Estimates for ideal, clean interfaces

[ML-r2SCAN+rVV10] P63/mmc C(0001) on Fm-3m Ag(111): work of separation = 0.5 J m⁻²
[ML-r2SCAN+rVV10] cubic TaC(100) on body-centered tetragonal In(001): work of separation = 1.12 J m⁻²
[ML-r2SCAN+rVV10] L12 Ni3Si(111) on C40 TaGe2(0001): work of separation = 4.09 J m⁻²
[ML-r2SCAN+rVV10] Fm-3m Th(111) on Pnma Co2Si(100): work of separation = 4.52 J m⁻²
[ML-r2SCAN+rVV10] P63/mmc SrAgP(0001) on Fm-3m NaI(100): work of separation = 0.46 J m⁻²
[ML-r2SCAN+rVV10] rhombohedral ScCl3(0001) on hexagonal ZnO(0001)A: work of separation = 1.12 J m⁻²
[ML-r2SCAN+rVV10] monoclinic TaSe3(10-1) on orthorhombic Mo2C(101): work of separation = 2.15 J m⁻²
[ML-r2SCAN+rVV10] hexagonal Sr(0001) on trigonal AgScSe2(10-14) (remark: this method failed a lab check: work of separation): work of separation = 1.71 J m⁻²
[ML-r2SCAN+rVV10] P6422 TaSi2(0001) on Pm-3m PrHg(111): work of separation = 2.44 J m⁻²
[ML-r2SCAN+rVV10] tetragonal Ta2Si(101) on cubic SrHg(100): work of separation = 2.12 J m⁻²
[ML-r2SCAN+rVV10] P6/mmm AlB2(10-11) on P63/mmc MoSe2(0001) (remark: this method failed a lab check: work of separation): work of separation = 0.4 J m⁻²
[ML-r2SCAN+rVV10] F-43m AlP(100) on R3m MoS2(0001): work of separation = 0.37 J m⁻²